Machine-learning estimates, not calculations

crystal; functional; remark; result
F-43m ScPdSb(110) on P42/mnm TiO2(110); surrogate r2SCAN+rVV10; -; work per unit area to separate the interface into two free surfaces 1.74 J/m2
sodium (111)/gold(III) oxide (010) stack; surrogate r2SCAN+rVV10; this method failed a lab check: work of separation; work per unit area to separate the interface into two free surfaces 3.77 J/m2
R-3m RbHoS2(0001) on I41/a BaMoO4(101); surrogate r2SCAN+rVV10; -; work per unit area to separate the interface into two free surfaces 0.66 J/m2
RuAl2 (111)/GaO2H (100) stack; surrogate r2SCAN+rVV10; -; work per unit area to separate the interface into two free surfaces 1.42 J/m2
Nb2B3 (010)/PtCoO2 (11-20) stack; surrogate r2SCAN+rVV10; -; work per unit area to separate the interface into two free surfaces 4.4 J/m2
gallium phosphide (110)/copper(I) sulfide (100) stack; surrogate r2SCAN+rVV10; -; work per unit area to separate the interface into two free surfaces 0.79 J/m2
tetragonal yttrium disilicide (103)/titanium monoselenide (10-10) stack; surrogate r2SCAN+rVV10; -; work per unit area to separate the interface into two free surfaces 1.16 J/m2
FeCo (110)/iridium monosilicide (101) stack; surrogate r2SCAN+rVV10; -; work per unit area to separate the interface into two free surfaces 4.11 J/m2
cadmium diphosphide (100)/Sr3BiN (100) stack; surrogate r2SCAN+rVV10; -; work per unit area to separate the interface into two free surfaces 1.17 J/m2
P63mc PbI2(0001) on F-43m AlP(111)B; surrogate r2SCAN+rVV10; -; work per unit area to separate the interface into two free surfaces 0.21 J/m2
copper (001) on top of lanthanum oxide (0001) (A-type sesquioxide structure); surrogate r2SCAN+rVV10; this method failed a lab check: a work of adhesion's change between two substrates; reversible work per unit area to separate the interface into two free surfaces 0.98 J/m2
Pt3Ge2 (101)/barium hexafluorotitanate (10-10) stack; surrogate r2SCAN+rVV10; this method failed a lab check: work of separation; work per unit area to separate the interface into two free surfaces 0.29 J/m2
tantalum nitride (10-10) (P-6m2)/indium phosphide (111)A stack; surrogate r2SCAN+rVV10; this method failed a lab check: work of separation; work per unit area to separate the interface into two free surfaces 0.55 J/m2
iridium oxide (110)/AuZn (111) stack; surrogate r2SCAN+rVV10; -; work per unit area to separate the interface into two free surfaces 2.28 J/m2
Cu3Au (111) on top of lanthanum aluminate (11−20) (rhombohedral perovskite structure); surrogate r2SCAN+rVV10; this method failed a lab check: a work of adhesion's change between two substrates; reversible work per unit area to separate the interface into two free surfaces 1.06 J/m2
titanium (0001)/Zr5Si3 (0001) stack; surrogate r2SCAN+rVV10; -; work per unit area to separate the interface into two free surfaces 4.08 J/m2
P4/mbm YB4(100) on Pm-3m YPt3(100); surrogate r2SCAN+rVV10; -; work per unit area to separate the interface into two free surfaces 3.39 J/m2
P63/mmc TiSe(10-10) on P-3m1 ZrSe2(0001); surrogate r2SCAN+rVV10; this method failed a lab check: work of separation; work per unit area to separate the interface into two free surfaces 0.3 J/m2
rhombohedral germanium telluride (11-20)/silver phosphate (110) stack; surrogate r2SCAN+rVV10; -; work per unit area to separate the interface into two free surfaces 0.88 J/m2
molybdenum (110) on top of C-terminated Ti3AlC (111) (antiperovskite structure); surrogate r2SCAN+rVV10; this method has passed no lab check, and failed one on pairs that react; reversible work per unit area to separate the interface into two free surfaces 5.39 J/m2
indium arsenide (110)/bismuth stannate (110) stack; surrogate r2SCAN+rVV10; -; work per unit area to separate the interface into two free surfaces 0.63 J/m2
sodium bromide (110)/InGaO3 (11-20) stack; surrogate r2SCAN+rVV10; -; work per unit area to separate the interface into two free surfaces 0.75 J/m2
Cmc21 Bi2GeO5(100) on Fm-3m MnSe(100); surrogate r2SCAN+rVV10; -; work per unit area to separate the interface into two free surfaces 1.21 J/m2
Pm-3m ZrRh3(111) on I4/mcm Ni2B(110); surrogate r2SCAN+rVV10; -; work per unit area to separate the interface into two free surfaces 4.3 J/m2
I4/mmm TiGa3(001) on P6/mmm LaGa2(10-12); surrogate r2SCAN+rVV10; -; work per unit area to separate the interface into two free surfaces 2.08 J/m2
vanadium diboride (10-12)/BaMoO3 (100) stack; surrogate r2SCAN+rVV10; -; work per unit area to separate the interface into two free surfaces 3.69 J/m2
Co(0001) on YSi(111) (CrB structure); surrogate r2SCAN+rVV10; this method has passed no lab check, and failed one on pairs that react; reversible work per unit area to separate the interface into two free surfaces 3.08 J/m2
hexagonal cobalt (10-11)/silver iodide (110) stack; surrogate r2SCAN+rVV10; this method failed a lab check: work of separation; work per unit area to separate the interface into two free surfaces 1.19 J/m2
copper (111)/calcium tungstate (101) stack; surrogate r2SCAN+rVV10; this method failed a lab check: work of separation; work per unit area to separate the interface into two free surfaces 0.67 J/m2
zirconium dihydride (101)/gallium (001) stack; surrogate r2SCAN+rVV10; -; work per unit area to separate the interface into two free surfaces 1.81 J/m2
Pnma GeS(001) on F-43m ZnTe(110); surrogate r2SCAN+rVV10; -; work per unit area to separate the interface into two free surfaces 0.28 J/m2
P213 CoSi(100) on Pna21 ZnCl2(010); surrogate r2SCAN+rVV10; this method failed a lab check: work of separation; work per unit area to separate the interface into two free surfaces 0.99 J/m2